Machine-learning estimates, not calculations

Task: estimate the surrogate r2SCAN+rVV10 result for a SrMg(100)/Dy(10-10) stack.
Answer: work of separation 1.6 J/m²

Q: What does surrogate r2SCAN+rVV10 give for In(101) on Sn-ended Ti2SnC(0001) (211 MAX structure) (remark: this method has passed no lab check, and failed one on pairs that react)?
A: The work of separation is 1.4 J/m².

Task: estimate the surrogate r2SCAN+rVV10 result for Al3Sc(111) bonded to SnO2(100) (remark: this method failed a lab check: a work of adhesion's change between two substrates).
Answer: work of separation 3.7 J/m²

Task: estimate the surrogate r2SCAN+rVV10 result for Cu(111) on CaMoO4(001) (scheelite structure) (remark: this method failed a lab check: a work of adhesion's change between two substrates).
Answer: work of separation 0.6 J/m²

Task: estimate the surrogate r2SCAN+rVV10 result for an YPt2(100)/Y3Ge5(010) stack.
Answer: work of separation 2.4 J/m²

Q: What does surrogate r2SCAN+rVV10 give for a TiC(100)/Ni3P(110) stack?
A: The work of separation is 3 J/m².

Task: estimate the surrogate r2SCAN+rVV10 result for a SnSe(010) (Cmcm)/Cu2ZnGeTe4(001) stack.
Answer: work of separation 0.6 J/m²

Task: estimate the surrogate r2SCAN+rVV10 result for Ir(001) on Mo-ended Mo3Si(001) (A15 structure) (remark: this method has passed no lab check, and failed one on pairs that react).
Answer: work of separation 5.5 J/m²

Q: What does surrogate r2SCAN+rVV10 give for a Nb3Sn(100)/Y2C(10-14) stack?
A: The work of separation is 2.6 J/m².

Task: estimate the surrogate r2SCAN+rVV10 result for a ZrNi3(10-11)/hexagonal GaN(10-10) stack (remark: this method failed a lab check: work of separation).
Answer: work of separation 2.8 J/m²

Task: estimate the surrogate r2SCAN+rVV10 result for Fd-3m LuRh2(111) on P63/mmc TaS2(0001).
Answer: work of separation 2.5 J/m²

Task: estimate the surrogate r2SCAN+rVV10 result for a Ca(110)/PrMg2(111) stack.
Answer: work of separation 1.3 J/m²